These calculated values have been blurred a little, so none is exact

| Formula | Symmetry | Case | Method | Remark | Result |
|---|---|---|---|---|---|
| A-type La2O3 | - | single N atom replacing O in the first coordination shell of Y occupying one La site | approximate HSE06 | the host may rearrange around N_O–Y_La(+4); N_O(+4) may not be converged | binding energy for N_O(+4) + Y_La(0) → N_O–Y_La(+4) 0.62 eV |
| β-Ga2O3 | - | complex of one Sn atom in place of a host Ga atom and one C atom in place of a host O atom at nearest-neighbour separation | approximate HSE06 | - | complex binding energy, C_O(0) + Sn_Ga(+1) → C_O–Sn_Ga(+1) -0.06 eV |
| corundum (Al2O3) | - | Ca_Al substitution next to a Hf_Al substitution | approximate HSE06 | - | ε(+1/0) − E_V 1.36 eV |
| crystalline InGaZnO4, with Ga and Zn ordered in rows | - | substitutional Mg on the Zn site in the first coordination shell of the In monovacancy | approximate HSE06 | the host may rearrange around Mg_Zn–v_In(0); Mg_Zn–v_In(-2) can rearrange into a lower defect; Mg_Zn–v_In can rearrange into a lower defect | 0/-2 charge-state transition energy above the VBM 1.11 eV |
| wurtzite AlN | - | N vacancy beside a Zr atom occupying an Al site | approximate HSE06 | - | binding energy (positive if they attract) (Zr_Al(+1) + v_N(0) → Zr_Al–v_N(+1)) 1.53 eV |
| polar orthorhombic HfO2 | - | Si in place of one Hf atom next to substitutional Sr on the Hf sublattice | approximate HSE06 | the host may rearrange around Si_Hf–Sr_Hf(0) | transition level above valence band (0/-2) 1.44 eV |
| monoclinic ZrO2 | P21/c | nearest-neighbor pair of titanium substituting for zirconium and a F_O substitution | approximate HSE06 | - | complex binding energy, F_O(+1) + Ti_Zr(0) → F_O–Ti_Zr(+1) 0.26 eV |
| diamond | - | Ge on C's site next to Mg on C's site | approximate HSE06 | - | binding energy (positive if they attract) (Ge_C(0) + Mg_C(-2) → Ge_C–Mg_C(-2)) -1.69 eV |
| h-BN | - | B_N-V_N pair | approximate HSE06 | - | binding energy (positive if they attract) (B_N(0) + v_N(0) → B_N–v_N(0)) 1.74 eV |
| 2H-WSe2 | P63/mmc | Cl on Se's site next to Re on W's site | approximate HSE06 | - | transition level below conduction band (+2/+1) 1.07 eV |
| Sc2O3 | - | diffusing W interstitials in charge state +2, bixbyite, unpaired electrons: 2 | approximate HSE06 | - | diffusion barrier (in all three dimensions) 2.65 eV |
| rhombohedral YOF | - | diffusing Br interstitials carrying total charge +1 | approximate r2SCAN | - | migration barrier (in all three dimensions) 2.17 eV |
| GaN | - | interstitial Ti atoms with charge +3, wurtzite, unpaired electrons: 1 | approximate HSE06 | - | migration barrier (within the (0 0 1) plane) 2.29 eV |
| HfZrO4 | Pc | one W atom in place of a host Hf atom and an extra H atom between lattice sites side by side, an ordered alloy | approximate HSE06 | - | binding energy (positive if they attract) (W_Hf(+1) + H_i(-1) → W_Hf–H_i(0)) 0.71 eV |
| anatase TiO2 | - | +4 state of interstitial Ge atoms | approximate HSE06 | - | rate-limiting migration barrier (in all three dimensions) 1.66 eV |
| CaF2 | - | In_i with charge +1, fluorite-type | approximate r2SCAN | r2SCAN's barrier changed by -0.34 eV from the smaller supercell to the larger, so it may not be converged in the cell's size | migration barrier (in all three dimensions) 1.84 eV |
| rutile GeO2 | - | As_Ge-V_Ge pair | approximate HSE06 | As_Ge–v_Ge(+1) can rearrange into a lower defect; the host may rearrange around As_Ge–v_Ge(+1); As_Ge–v_Ge can rearrange into a lower defect; v_Ge(0) can rearrange into a lower defect; the host may rearrange around v_Ge(0); v_Ge can rearrange into a lower defect | binding energy (positive if they attract) (As_Ge(+1) + v_Ge(0) → As_Ge–v_Ge(+1)) 0.4 eV |
| α-quartz SiO2 | P3221 | S on O's site | approximate HSE06 | at or just beyond a band edge in HSE06 | (0/-1) level measured from the valence band maximum 8.06 eV |
| Nb | Im-3m | copper hopping via vacancies, bcc, on Nb's site, paired with a vacancy of Nb | approximate r2SCAN | - | migration enthalpy (in all three dimensions) 0.51 eV |
| 4H-SiC | P63mc | Ga_Si-O_C complex | approximate HSE06 | - | neutral-state association energy 3.4 eV |
| c-Si | - | N on Si's site next to interstitial O | approximate HSE06 | - | transition level below conduction band (0/-1) -0.22 eV |
| ZnS | - | In on the Zn site paired with a Zn vacancy in charge state -1, zinc-blende | approximate HSE06 | - | hopping barrier for long-range diffusion (in all three dimensions) 1.94 eV |
| BAs | - | +1 state of the interstitial Sb atom, zinc-blende | approximate r2SCAN | - | migration enthalpy (in all three dimensions) 3.51 eV |
| MgO | Fm-3m | N-on-O substitution adjacent to Na on the Mg sublattice | approximate HSE06 | N_O–Na_Mg(+4) may not be converged | ε(+4/+3) − E_V 0.29 eV |